# Output of a DFT surrogate for real and hypothetical materials (not simulated directly)

With ML-DFT (r2SCAN), we obtain for the (001) surface of Ag8(PH2)3(OH)2F11 (Pm) a surface energy of 0.16 J/m2. Calculations on MgSc4Si3O13 (P63) with ML-DFT (r2SCAN) yield a mean lattice thermal conductivity with one isotope of each element at 300 K by the Boltzmann equation in r2SCAN of 3.9 W/(m K). Calculations on Ni$_{2}$ZrGa (P4/mmm, no. 123) with ML-DFT (r2SCAN) yield a plasma frequency of 4.81 eV. With ML-DFT (r2SCAN), we obtain for a-HfSiO$_{4}$ with a largely disordered Tc$_{3}$Pb metal gate (remark: a learned potential made the glass) a unrelaxed work of separation of 0.57 J/m². Calculations on PtSi on 4H-SiC(0001) with ML-r2SCAN with HSE06 band edges (remark: this method failed a lab check) yield an electron barrier of 1.83 eV. Calculations on AlAs0.3125P0.6875/AlP on GaAs0.875P0.125(001) with ML-HSE06 + SOC (remark: this method failed a lab check) yield a hole barrier from the first layer into the second of 0.14 eV. With ML-DFT (r2SCAN), we obtain for K$_{2}$Li$_{2}$CeO$_{4}$ (C2/m, no. 12) (at 300 K) an isotopically pure lattice thermal conductivity of 3.18 W/(m K). Calculations on a film of hexagonal Nb$_{2}$GaC(0001) on rock-salt PbPo(100) with ML-r2SCAN+rVV10 with HSE06 band edges (remark: this method failed a lab check) yield an electron barrier of -0.17 eV. Calculations on Sr$_{2}$Pb(AsO$_{4}$)$_{2}$ (R$\bar{3}$m, no. 166) with ML-DFT (r2SCAN) yield an estimated band gap of 4.49 eV. Calculations on amorphous Mg$_{30.9}$Si$_{13.3}$O$_{52.4}$N$_{3.3}$ with ML-hybrid DFT (HSE06) (remark: a learned potential made the glass) yield an estimated gap with tail states of 4.42 eV. Calculations on the (201) surface plane of Ti$_{8}$W$_{7}$ (P4$_{2}$/mnm, no. 136) with ML-DFT (r2SCAN) yield a surface energy of 2.66 J/m2. With ML-r2SCAN+U+rVV10, we obtain for SeIr2O7 (P1) an estimated band gap of 0.00 eV. Calculations on Imm2 Cu2SnTe3(010) on F-43m LiAlSi(110) with ML-r2SCAN+rVV10 (remark: this method failed a lab check) yield a work of separation of 1.21 J/m². With ML-DFT (r2SCAN), we obtain for LaZnIn$_{6}$ (P4/mmm, no. 123) a shear modulus of 14.3 GPa. Calculations on BeSe (beryllium selenide) (Fm$\bar{3}$m, no. 225) with ML-DFT (r2SCAN) yield an electronic permittivity by r2SCAN of 8.4. With ML-DFT (r2SCAN), we obtain for a neutral S-site vacancy in BiPd$_{2}$S$_{4}$ (Imma, no. 74) (S-rich) a defect formation energy of 1.07 eV. Calculations on a N self-interstitial in BaZn$_{2}$N$_{2}$ (I4/mcm, no. 140) with ML-DD-RSH-CAM (remark: further charges may be stable) yield a transition level above valence band (+1/0) of 1.10 eV. Calculations on Ta$_{4}$Ir$_{5}$Ga (P4/mmm, no. 123) with ML-DFT (r2SCAN) yield an energy of formation of -0.62 eV/atom. With ML-DFT (r2SCAN), we obtain for La$_{6}$Zn$_{5}$Sb (Cmmm, no. 65) an estimated band gap of 0.00 eV. With ML-r2SCAN+U, we obtain for Ni(IO3)2 (P21) a hole mass of 7.1 m_e. Calculations on a dilute As solute in Zn (Fm-3m) with ML-DFT (r2SCAN) yield a heat of solution from its element of 0.72 eV. With ML-DFT (r2SCAN), we obtain for La6Y6AlInTe4 (I-4m2) a plasma frequency of 2.35 eV. Calculations on orthorhombic Na$_{3}$AgO$_{2}$(112) on a cubic InP(110) substrate with ML-r2SCAN+rVV10 (remark: this method failed a lab check) yield a work of separation of 1.18 J/m². With ML-r2SCAN+rVV10, we obtain for BeSnAs$_{2}$ (I$\bar{4}$2d, no. 122) a mean lattice thermal conductivity with one isotope of each element at 300 K by the Boltzmann equation in r2SCAN of 27.8 W/(m K).